crystal	symmetry	functional	result
DyTl2Br5	No. 62	ML-r2SCAN+rVV10	density 6.49 g/cm³
MnBi4Te7	No. 11	ML-r2SCAN+rVV10	mean sound speed 1.62 km/s
NbTaAg2Se6	No. 18	ML-r2SCAN + SOC	valence spin splitting 12.64 meV
C14H20O8	No. 5	ML-r2SCAN+rVV10 shifted to the HSE06 gap	efficiency of an ideal solar cell 0.5 μm thick by direct absorption 0.0 %